{"compound": "amorphous SiYScOxNy (Si:Y:Sc = 69:16:15, O:N = 63:37)", "method": "ML-r2SCAN", "remark": "a learned potential made the glass", "formation energy E_f [eV atom⁻¹]": -2.41}
{"compound": "amorphous Hf17S53Sb17Si13", "method": "ML-r2SCAN+D3", "remark": "a learned potential made the glass", "formation energy E_f [eV atom⁻¹]": -0.71}
{"compound": "amorphous Si0.56Ta0.44O2.22", "method": "ML-r2SCAN", "remark": "a learned potential made the glass", "formation energy E_f [eV atom⁻¹]": -2.92}
{"compound": "amorphous Si0.56Al0.24Y0.2O1.78", "method": "ML-r2SCAN", "remark": "a learned potential made the glass", "formation energy E_f [eV atom⁻¹]": -3.14}
{"compound": "amorphous Si46Al43Sr11 oxynitride with 18% N", "method": "ML-r2SCAN", "remark": "a learned potential made the glass", "formation energy E_f [eV atom⁻¹]": -2.69}
{"compound": "amorphous Ge81Mg19 oxide", "method": "ML-r2SCAN", "remark": "a learned potential made the glass", "formation energy E_f [eV atom⁻¹]": -2.22}
{"compound": "amorphous Se69Si14Te17", "method": "ML-r2SCAN+D3", "remark": "a learned potential made the glass", "formation energy E_f [eV atom⁻¹]": -0.11}
{"compound": "amorphous As22Sb36Se27Te15", "method": "ML-r2SCAN+D3", "remark": "a learned potential made the glass", "formation energy E_f [eV atom⁻¹]": -0.03}
{"compound": "amorphous Y0.48Si0.28Al0.24O1.64", "method": "ML-r2SCAN", "remark": "a learned potential made the glass", "formation energy E_f [eV atom⁻¹]": -3.41}
{"compound": "amorphous SiSrOxNy (Si:Sr = 68:32, O:N = 88:12)", "method": "ML-r2SCAN", "remark": "a learned potential made the glass", "formation energy E_f [eV atom⁻¹]": -2.81}
{"compound": "amorphous La58Si39V3 oxide", "method": "ML-r2SCAN", "remark": "a learned potential made the glass", "formation energy E_f [eV atom⁻¹]": -3.44}
{"compound": "amorphous SiAlOxNy (Si:Al = 69:31, O:N = 82:18)", "method": "ML-r2SCAN", "remark": "a learned potential made the glass", "formation energy E_f [eV atom⁻¹]": -2.57}
{"compound": "(TiO2)0.604(Y2O3)0.164(Ta2O5)0.094(SiO2)0.138 glass", "method": "ML-r2SCAN", "remark": "a learned potential made the glass", "formation energy E_f [eV atom⁻¹]": -3.11}
{"compound": "amorphous Sr0.74Si0.26O1.26", "method": "ML-r2SCAN", "remark": "a learned potential made the glass", "formation energy E_f [eV atom⁻¹]": -3.11}
{"compound": "amorphous S37Se5Si23Te35", "method": "ML-r2SCAN+D3", "remark": "a learned potential made the glass", "formation energy E_f [eV atom⁻¹]": -0.31}
{"compound": "(Y2O3)0.615(GeO2)0.361(Sc2O3)0.025 glass", "method": "ML-r2SCAN", "remark": "a learned potential made the glass", "formation energy E_f [eV atom⁻¹]": -3.29}
{"compound": "amorphous Ge6S14Se68Ta12", "method": "ML-r2SCAN+D3", "remark": "a learned potential made the glass", "formation energy E_f [eV atom⁻¹]": -0.24}
{"compound": "amorphous Si21Ge18As61", "method": "ML-r2SCAN+D3", "remark": "a learned potential made the glass", "formation energy E_f [eV atom⁻¹]": -0.13}
{"compound": "amorphous As20Ge22Sb21Se37", "method": "ML-r2SCAN+D3", "remark": "a learned potential made the glass", "formation energy E_f [eV atom⁻¹]": -0.05}
{"compound": "amorphous Mg41Al40S19 oxide", "method": "ML-r2SCAN", "remark": "a learned potential made the glass", "formation energy E_f [eV atom⁻¹]": -2.93}
{"compound": "amorphous Si0.57Sr0.43O1.57", "method": "ML-r2SCAN", "remark": "a learned potential made the glass", "formation energy E_f [eV atom⁻¹]": -3.12}
{"compound": "amorphous Ge79Sb8Si13", "method": "ML-r2SCAN+D3", "remark": "a learned potential made the glass", "formation energy E_f [eV atom⁻¹]": -0.14}
{"compound": "amorphous Y47Si41Ta12 oxynitride with 5% N", "method": "ML-r2SCAN", "remark": "a learned potential made the glass", "formation energy E_f [eV atom⁻¹]": -3.25}
{"compound": "amorphous SiLaMgOxNy (Si:La:Mg = 73:19:8, O:N = 73:27)", "method": "ML-r2SCAN", "remark": "a learned potential made the glass", "formation energy E_f [eV atom⁻¹]": -2.52}